{"formula": "SnHCl3", "sg": "#11", "xc": "ML-r2SCAN+rVV10 shifted to the HSE06 gap", "birefringence at 589 nm": 0.13}
{"formula": "Yb3GeC", "sg": "#221", "xc": "ML-r²SCAN", "colour CIELAB (L*)": 69}
{"formula": "Fe3MoHf3", "sg": "P4mm", "xc": "ML-r²SCAN", "density [g/cm³]": 12}
{"formula": "CrIn2Si4Te2S4", "sg": "#147", "xc": "ML-r2SCAN+rVV10", "hydrostatic bulk modulus [GPa]": 27}
{"formula": "Ti2V4BP", "sg": "#164", "xc": "ML-r²SCAN", "spin polarisation at Fermi level [%]": -8}
{"formula": "Fr2MnBr4", "sg": "#139", "xc": "ML-HSE06", "estimated band gap with spin-orbit coupling [eV]": 4.4}
{"formula": "potassium metagallate", "sg": "#61", "xc": "ML-r2SCAN + spin-orbit coupling", "valence spin splitting coefficient α [eV Å]": 0.000}
{"formula": "Bi2S2ICl", "sg": "P3m1", "xc": "ML-r2SCAN+rVV10 shifted to the HSE06 gap", "onset of direct absorption at 1 per μm [eV]": 2.1}
{"formula": "CaPdCu2", "sg": "#2", "xc": "ML-r²SCAN", "cohesive energy [eV/atom]": 3.8}
{"formula": "MgSiN2(010) grown on CdZnTe2(001) [zincblende (100)]", "xc": "ML-r2SCAN+rVV10 with HSE06 band edges", "conduction offset (film less substrate) [eV]": 2.4}
{"formula": "amorphous Ga2O3-In2O3-SiO2 (molar ratio 63:22.2:14.8)", "xc": "ML-r2SCAN+rVV10", "remark": "a learned potential made the glass", "mean bond length [Å]": 1.95}
{"formula": "BaPdOF4", "sg": "#57", "xc": "ML-r²SCAN", "Debye temperature [K]": 285}